Estimates for ideal, clean interfaces

- tetragonal CoSn₂(101) with an orthorhombic Pt₂Ge₃(100) overlayer: ML-r2SCAN+rVV10 work of separation per unit area 2.16 J/m²